Machine-learning estimates, not calculations

According to surrogate HSE06, the Fe_Hf-N_O complex in Hf0.5Zr0.5O2 in hafnia's polar orthorhombic form, with Hf and Zr in alternate (001) planes has a binding energy (attraction positive) for Fe_Hf(-1) + N_O(+4) → Fe_Hf–N_O(+3) of 2.02 eV.
At the estimated HSE06 level, Sn substituting for Hf with Si on the Hf sublattice as its nearest neighbour in hafnon (HfSiO4) shows a complex binding energy, Si_Hf(-1) + Sn_Hf(-2) → Si_Hf–Sn_Hf(-3) of 0.04 eV.
According to estimated HSE06, the O_N-Cu_i pair in wurtzite GaN has a complex binding energy with E_F at mid-gap of -0.47 eV.
At the surrogate HSE06 level, the Si_Zn substitutional defect directly beside W substituting for Zn in zinc-blende ZnTe shows a complex binding energy with E_F at mid-gap of 0.26 eV.